trigonal CrTi4Si3 (P-31m) | ML-r2SCAN | mean atomic volume 14.8 Å³/atom